Surrogate-model predictions for known or invented materials (not calculations).

When SrHf2Ni5O10 in Cmcm is calculated with ML-r2SCAN+U, the static dielectric constant is 18.9.

We ran ML-r2SCAN+rVV10 on Si0.1C0.41O0.07H0.42 glass (1.950 g/cc) (remark: a learned potential made the glass) and found that its Young's modulus is 85 GPa.

We ran ML-r2SCAN+rVV10 on Cu3Au(111) deposited on GaN(11−20) (remark: this method failed a lab check) and found that its work of separation is 1.68 J/m².

When an In0.1875Ga0.8125As0.6875Sb0.3125/In0.375Al0.1875Ga0.4375As heterostructure (substrate: InAs(001)) is calculated with ML-HSE06 + spin-orbit coupling (remark: this method failed a lab check), the hole barrier from the first layer into the second is 0.29 eV.

We ran ML-r2SCAN+rVV10 on ordered Mg0.75Zn0.25Te in P-43m, No. 215 and found that its static dielectric constant is 8.0.

We ran ML-r2SCAN on AlO3PSr3 in P63/mmc, No. 194 (at 300 K) and found that its isotopically pure lattice thermal conductivity is 3.6 W/(m K).

We ran ML-r2SCAN+rVV10 on Zn0.53B0.33Li0.14O1.095 glass (remark: a learned potential made the glass) and found that its formation energy is -2.04 eV/atom.

We ran ML-r2SCAN, without spin-orbit coupling, over all directions on H3Ga2N3 in P63mc and found that its electron effective mass is 0.32 m_e.